Predictions of a model fitted to DFT for materials that may not exist:

With ML-r²SCAN with HSE06 band edges, we obtain for the VGe2/GaAs(110) interface (remark: this method failed a lab check) an electron barrier of 0.6 eV.
Calculations on the Mo5Si3/GaAs(001) interface with ML-r²SCAN yield an interface energy of 1.6 J/m².